Surrogate-model predictions

1. PbO(001)/Ga(010) interface: estimated r2SCAN+rVV10 (remark: this method failed a lab check: a work of adhesion's change between two substrates) work of separation 0.4 J/m²
2. Ti5Al2C3(0001) [R-3m]/Pt3Ge(211) [I4/mcm]: estimated r2SCAN+rVV10 work of separation 5.1 J/m²
3. Bi2Te3(0001) [R-3m]/BaMg2As2(0001) [P-3m1]: estimated r2SCAN+rVV10 work of separation 0.5 J/m²
4. Fd-3m ZrMo2(111) on Fm-3m Ag(111): estimated r2SCAN+rVV10 work of separation 3 J/m²
5. TaIr3(111) [Pm-3m]/LaMg(100) [Pm-3m]: estimated r2SCAN+rVV10 work of separation 3.3 J/m²
6. Co(0001) on Sb2O3(100) (valentinite structure): estimated r2SCAN+rVV10 (remark: this method failed a lab check: a work of adhesion's change between two substrates) work of separation 0.7 J/m²
7. TaRu(101) [P4/mmm]/In(101) [I4/mmm]: estimated r2SCAN+rVV10 work of separation 2.6 J/m²
8. Cmcm CaAg(010) on Fm-3m Co2FeAl(110): estimated r2SCAN+rVV10 work of separation 2.2 J/m²
9. Mn2Au(001) [I4/mmm]/CdS(110) [F-43m]: estimated r2SCAN+rVV10 (remark: this method failed a lab check: work of separation) work of separation 1.5 J/m²
10. Pm-3m LaCd(111) on P212121 BaGeO3(001): estimated r2SCAN+rVV10 (remark: this method failed a lab check: work of separation) work of separation 1.2 J/m²
11. I4/mmm NbPd3(001) on P4/mmm CoPt(101): estimated r2SCAN+rVV10 work of separation 4.7 J/m²
12. LuMg(111) [Pm-3m]/Nb(110) [Im-3m]: estimated r2SCAN+rVV10 work of separation 2.7 J/m²
13. TiSi2(111) [Fddd]/SnTe(111) [Fm-3m]: estimated r2SCAN+rVV10 (remark: this method failed a lab check: work of separation) work of separation 0.8 J/m²
14. Co2B(211) [I4/mcm]/K(100) [Im-3m]: estimated r2SCAN+rVV10 work of separation 1.4 J/m²
15. I41md NbP(001) on P-3m1 MgAl2C2(10-11): estimated r2SCAN+rVV10 (remark: this method failed a lab check: work of separation) work of separation 3 J/m²
16. VIr3(111) [Pm-3m]/PtIn2(111) [Fm-3m]: estimated r2SCAN+rVV10 work of separation 2.6 J/m²
17. Nb2Se3(10-1) [P21/m]/PdAs2(110) [Pa-3]: estimated r2SCAN+rVV10 work of separation 0.6 J/m²
18. MoP(10-10) [P-6m2]/CdTe(111)A [F-43m]: estimated r2SCAN+rVV10 (remark: this method failed a lab check: work of separation) work of separation 0.7 J/m²
19. Fm-3m TiC(100) on I4/mmm ZrAl3(001): estimated r2SCAN+rVV10 work of separation 2.2 J/m²
20. Tl(0001) [P63/mmc]/CsS(010) [Immm]: estimated r2SCAN+rVV10 (remark: this method failed a lab check: work of separation) work of separation 0.4 J/m²
21. P63/mmc Er(0001) on Pmmn RuB2(001): estimated r2SCAN+rVV10 work of separation 4 J/m²
22. ZrB2(0001) [P6/mmm]/CoSn(0001) [P6/mmm]: estimated r2SCAN+rVV10 work of separation 5.1 J/m²
23. K2PtCl6(110) [Fm-3m]/La2O3(0001) [P-3m1]: estimated r2SCAN+rVV10 work of separation 0.4 J/m²
24. P-3m1 Sc2C(10-10) on P-4m2 AlInAs2(112) [zincblende (110)]: estimated r2SCAN+rVV10 (remark: this method failed a lab check: work of separation) work of separation 2.2 J/m²
25. Ni3Si(100) [Pm-3m]/CaGeN2(001) [I-42d]: estimated r2SCAN+rVV10 (remark: this method failed a lab check: work of separation) work of separation 3 J/m²
26. WO3(−101)/Zn(0001) interface: estimated r2SCAN+rVV10 (remark: this method failed a lab check: a work of adhesion's change between two substrates) work of separation 0.7 J/m²
27. ThRh3(110) [Pm-3m]/LaMg(100) [Pm-3m]: estimated r2SCAN+rVV10 work of separation 4.1 J/m²
28. BeO(0001)B [P63mc]/Si2N2O(100) [Cmc21]: estimated r2SCAN+rVV10 work of separation 4.1 J/m²
29. Cr5B3(001) [I4/mcm]/CrB4(101) [Pnnm]: estimated r2SCAN+rVV10 work of separation 5.7 J/m²
30. Cd(0001) [P63/mmc]/ZnS(0001)A [P63mc]: estimated r2SCAN+rVV10 (remark: this method failed a lab check: work of separation) work of separation 0.6 J/m²
31. AlGaAs2(100) [P-4m2] [zincblende (110)]/CuBr(110) [F-43m]: estimated r2SCAN+rVV10 work of separation 1.1 J/m²
32. Te2SO7(010) [Pmn21]/RbCaF3(100) [Pm-3m]: estimated r2SCAN+rVV10 work of separation 0.2 J/m²